Machine-learning estimates, not calculations

Calculations on a complex of titanium substituting for indium and beryllium substituting for indium in InP (indium monophosphide) with surrogate HSE06 hybrid DFT yield an E_bind for Fermi energy at mid-gap (energy released on pairing) of 0.26 eV.
With ML-estimated HSE06 hybrid DFT, we obtain for F on O's site next to Li on In's site in bixbyite In2O3 in Ia-3 an E_bind for F_{O}^+1 + Li_{In}^-1 -> (F_{O}-Li_{In})^0 (energy released on pairing) of 1.03 eV.
With surrogate HSE06 hybrid DFT, we obtain for Cr on Si's site next to interstitial Be in 4H-SiC in P63mc an E_bind for Cr_{Si}^-1 + Be_{i}^0 -> (Cr_{Si}-Be_{i})^-1 (energy released on pairing) of 1.03 eV.
With surrogate HSE06 hybrid DFT, we obtain for S on O's site next to interstitial Fe in monoclinic HfO2 in P21/c an E_bind for S_{O}^+2 + Fe_{i}^+3 -> (S_{O}-Fe_{i})^+5 (energy released on pairing) of -0.79 eV.